Estimated by a model fitted to DFT

MgO in Fm-3m, N migration by the interstitial mechanism, rock-salt, charge +3 by ML-HSE06 -> migration barrier 1.47 eV